Learned estimates of DFT results for materials that may not exist (not simulated directly).

With ML-r²SCANh, we obtain for KBi2Rb3S5 in R3m, rhombohedral a predicted Eg of 2.5 eV. Calculations on CoNi3Te8 in P2/m, monoclinic with ML-r2SCAN yield a predicted Eg of 0.0 eV.